Properties predicted by machine learning for known or invented materials (not simulated directly):

When La5YAgPd3Pt6 [P6/mmm] is calculated with ML-r²SCAN, the interband contribution to ε2 at 0.5 eV is 51.